Surrogate-model predictions

surrogate HSE06 gives the Fe_Sr-La_Sr complex in antiferrodistortive SrTiO3 a binding energy of the pair in charge state +1 of -0.05 eV.
ML-predicted HSE06 predicts that substitutional Ba on the Ga site immediately neighbouring a vacancy left by a missing N atom in wurtzite GaN (P63mc) has a binding energy (positive if they attract) (Fermi level at mid-gap) of 2.11 eV.
ML-predicted HSE06 predicts that the N_O substitutional defect as a nearest neighbour of S substituting for O in wurtzite ZnO has an energy lowering upon pairing, N_O(+1) + S_O(0) → N_O–S_O(+1) of 0.74 eV.
ML-HSE06 predicts that Fe on In's site next to interstitial K in CuAu-I ordered InGaAs2 (P-4m2) (an ordered alloy) has a charge-conserving binding energy for Fe_In(-1) + K_i(+1) → Fe_In–K_i(0) of 0.48 eV.
surrogate HSE06 predicts that the Nb_Hf-Sc_Si pair in hafnon, HfSiO4 has a binding energy (attraction positive) for Nb_Hf(+1) + Sc_Si(0) → Nb_Hf–Sc_Si(+1) of 0.4 eV.
surrogate HSE06 gives the K_B-V_B pair in bulk hexagonal BN a pair binding energy (K_B(0) + v_B(0) → K_B–v_B(0)) of 5.12 eV.
ML-estimated HSE06 gives Zn on Ge's site next to Zn on Ge's site in germanium a complex binding energy with E_F at the valence band's top of -0.11 eV.
surrogate HSE06 gives Mg on In's site next to interstitial H in crystalline InGaZnO4, with Ga and Zn ordered in rows a binding energy associated with Mg_In(0) + H_i(+1) → Mg_In–H_i(+1) of 0.26 eV.
surrogate HSE06 gives a nearest-neighbor pair of the Zn vacancy and a Cu_Zn substitution in cubic ZnTe an energy lowering upon pairing, Cu_Zn(0) + v_Zn(-1) → Cu_Zn–v_Zn(-1) of 0.3 eV.
ML-predicted HSE06 predicts that the S_Si-Ni_i complex in zinc-blende SiGe (F-43m) (an ordered alloy) has a complex binding energy with E_F at mid-gap of 0.23 eV.
ML-estimated HSE06 predicts that an extra Mn atom between lattice sites in the first coordination shell of Al substituting for Zr in HfZrO4 (Pc) (an ordered alloy) has an association energy for Al_Zr(0) + Mn_i(+4) → Al_Zr–Mn_i(+4) of 2.05 eV.
surrogate HSE06 predicts that a complex of N replacing an O atom and a vacancy on the O site in monoclinic HfO2 has a complex binding energy with E_F at the host's own trapped hole's level of -1.52 eV.
surrogate HSE06 predicts that a single H interstitial directly beside one P atom in place of a host C atom in C (Fd-3m) has an association energy for P_C(+1) + H_i(0) → P_C–H_i(+1) of -0.22 eV.
ML-HSE06 gives a nearest-neighbor pair of sodium replacing an aluminum atom and beryllium substituting for aluminum in alpha-Al2O3 a stabilization energy of the pair in Be_Al(-1) + Na_Al(-2) → Be_Al–Na_Al(-3) of -0.78 eV.
surrogate HSE06 predicts that P occupying one Si site and the C interstitial side by side in Si-I has a pair binding energy at total charge 0 of 0.86 eV.
ML-predicted HSE06 predicts that an interstitial Cr atom in the first coordination shell of the Li_i defect in β-Ga2O3 has a defect-pair binding energy for Cr_i(+2) + Li_i(+1) → Cr_i–Li_i(+3) of -0.54 eV.
ML-estimated HSE06 gives the Li_i defect with an interstitial O atom as its nearest neighbour in 4H-SiC a binding energy (positive if they attract) (Li_i(+1) + O_i(-2) → Li_i–O_i(-1)) of 1.77 eV.
estimated HSE06 gives the In_Si-Y_Si pair in beta-Si3N4 (P63/m) a binding energy (attraction positive) for In_Si(-1) + Y_Si(-1) → In_Si–Y_Si(-2) of -0.7 eV.
ML-HSE06 predicts that Al substituting for Ga in the first coordination shell of the O_i defect in zinc-blende GaSb (F-43m) has an energy released by the reaction Al_Ga(0) + O_i(0) → Al_Ga–O_i(0) of 0.27 eV.
ML-HSE06 hybrid DFT predicts that a vanadium interstitial neighboring a substitutional As impurity at the S site in 2H-MoS2 has an Eb ((As_{S}-vanadium_{i})^× from As_{S}′ + vanadium_{i}^•, energy released on pairing) of 0.76 eV.
estimated HSE06 predicts that Zr in place of one Si atom paired with a Fe interstitial in α-quartz SiO2 (P3221) has a binding energy of the pair in charge state -2 of 0.61 eV.
estimated HSE06 gives a nearest-neighbor pair of a Co interstitial and a P_La substitution in rhombohedral LaAlO3 an energy lowering upon pairing, P_La(0) + Co_i(+1) → P_La–Co_i(+1) of 1.6 eV.
surrogate HSE06 predicts that the As_O-H_i pair in hexagonal La2O3 (P-3m1) has a binding energy (positive if they attract) (As_O(+1) + H_i(+1) → As_O–H_i(+2)) of 0.57 eV.
ML-predicted HSE06 predicts that Zr substituting for Cd paired with substitutional Cl on the Te site at nearest-neighbour distance in zinc-blende CdTe has a binding energy for Cl_Te(+1) + Zr_Cd(0) → Cl_Te–Zr_Cd(+1) of 0.46 eV.
ML-estimated HSE06 gives copper replacing an indium atom next to a Mg_In substitution in ZB InP a fixed-charge binding energy (q = -2) of -0.16 eV.
ML-predicted HSE06 gives a Be interstitial beside Ta on the W site in 2H-WS2 (P63/mmc) a binding energy (positive if they attract) (Fermi level at mid-gap) of 1.09 eV.
ML-estimated HSE06 predicts that the nearest-neighbour configuration of a single C interstitial and the Ga-on-In substitution in c-In2O3 has a pair binding energy (Ga_In(0) + C_i(+2) → Ga_In–C_i(+2)) of 0.89 eV.
ML-predicted HSE06 predicts that a K atom at an interstitial site beside interstitial K in zinc-blende ZnSe (F-43m) has a binding energy when E_F lies at the valence band's top of -0.3 eV.
ML-predicted HSE06 gives the Ca_Ge-F_O pair in quartz-type GeO2 a fixed-charge binding energy for Ca_Ge(-2) + F_O(+1) → Ca_Ge–F_O(-1) of 2.97 eV.
ML-predicted HSE06 gives substitutional In on the Y sublattice paired with a Cu_i interstitial in bixbyite Y2O3 a defect-pair binding energy for In_Y(0) + Cu_i(-1) → In_Y–Cu_i(-1) of 0.59 eV.